Machine-learning estimates, not calculations

According to ML-DFT-r2SCAN, Be migration by the vacancy mechanism in ZnSe (F-43m) (zinc-blende, on Zn's site, paired with a vacancy of Zn, charge -2) has a migration barrier of 1.47 eV.
According to ML-DFT-r2SCAN, As migration by the interstitial mechanism in SiO2 (P3221) (α-quartz, charge 0) has a migration barrier of 0.72 eV.
According to ML-predicted DFT-HSE06, interstitial Ta (Ta_i) diffusion in diamond-cubic Ge (doubly positive) has a migration barrier of 1.9 eV.
According to ML-predicted DFT-r2SCAN, interstitial Ga (Ga_i) diffusion in wurtzite BeO (triply positive) has a migration barrier of 1.5 eV.
According to estimated DFT-HSE06, vanadium migration by the interstitial mechanism in ZnTe (F-43m) (zinc-blende, charge +2) has a migration barrier of 0.93 eV.
At the ML-estimated DFT-HSE06 level, interstitial Ta (Ta_i) diffusion in zinc-blende GaAs (singly positive) shows a migration barrier of 1.64 eV.
According to ML-predicted DFT-r2SCAN, interstitial Ge (Ge_i) diffusion in zinc-blende CdTe (net charge +4) has a migration barrier of 1.25 eV.
At the ML-predicted DFT-HSE06 level, O-vacancy-assisted migration of O-site Te in rock-salt MgO (doubly positive) shows a migration barrier of 3.34 eV.